# Properties predicted by machine learning

ML-DFT (r2SCAN) gives Ir3Ti (Pm-3m) a mean linear CTE at 300 K of 7 ppm/°C.